formula  method  remark  unrelaxed W_ad [J m-2]
crystalline MoZr on top of amorphous ZrO₂  ML-DFT (r2SCAN)  a learned potential made the glass  3.94